Estimated by a model fitted to DFT

Crystal; Theory; Remark; Work of separation [J/m²]
CuSe2(010)/triclinic HfZrO4(001) [baddeleyite (001)]; ML-r2SCAN+rVV10; this method failed a lab check: work of separation; 0.49
Ta3B2(100)/Ca3SnO(110); ML-r2SCAN+rVV10; this method failed a lab check: work of separation; 1.85
Pmmn Cu3Al(100) on P42/mnm TiO2(100); ML-r2SCAN+rVV10; this method failed a lab check: work of separation; 0.94
Ni3Si(110)/TiAl3(001); ML-r2SCAN+rVV10; -; 4.63
CdCN2(01-12)/LiB3O5(100); ML-r2SCAN+rVV10; -; 0.83
P213 CoSi(100) on P-6m2 MoP(10-10); ML-r2SCAN+rVV10; -; 3.04
YIr2(111)/SiS2(100); ML-r2SCAN+rVV10; this method failed a lab check: work of separation; 1.6
Im-3m Na(110) on I41/amd YPO4(110); ML-r2SCAN+rVV10; this method failed a lab check: work of separation; 0.57
LaSn3(100)/TiSe2(0001); ML-r2SCAN+rVV10; -; 1.21
Fm-3m ThO2(111) on P4/nmm AgLaOS(001); ML-r2SCAN+rVV10; -; 0.76
Cmcm YSi(001) on P4/mmm PdHg(111); ML-r2SCAN+rVV10; -; 2.65
Os(0001)–WB(110) (α-MoB type) interface; ML-r2SCAN+rVV10; this method has passed no lab check, and failed one on pairs that react; 4.68